* uranyl selenite (C2/c), iodine substituting for oxygen, optimal growth conditions for forming the defect: ML-r2SCAN with HSE06 band edges (remark: further charges may be stable) formation energy at the VBM for charge state +1 0.4 eV
* RuCuSe6 (P-1): ML-r2SCAN imaginary dielectric function ε_2 (interband only) at 1 eV 11
* RbPCl4 (P2_1/c): ML-r2SCAN+rVV10 density 2.5 g/cm3
* BaIr2GeB (I4mm): ML-r2SCAN maximum plasma energy ħω_p 4.1 eV
* CdLi2I4 (I-42m): ML-r2SCAN+rVV10 energy separation between the two highest valence bands 0.00 eV
* SnMo2O6 (P-3m1): ML-r2SCAN abs((N_↑ − N_↓)/(N_↑ + N_↓)) at E_F 5 %
* AgVTi2C (P4/mmm): ML-r2SCAN minimum plasma frequency 2.0 eV
* NH4(HF)3F (R3c): ML-r2SCAN+rVV10 hole effective mass in the ab plane 21 m₀
* AlZn4Cu5 (P4/mmm): ML-r2SCAN √⟨v_F²⟩ 13 ×10⁵ m/s
* AuAg2Pd (F-43m): ML-r2SCAN figure of merit ρ_0λ 11 ×10⁻¹⁶ Ω m²
* Mn2BaTe3 (Cmcm): ML-r2SCAN+rVV10 maximum local spin magnetic moment μ_spin within a sphere 4.3 μ_B
* ordered BeSe0.5S0.5 (P-3): ML-r2SCAN lattice vibrational free energy at 600 K -44 meV per atom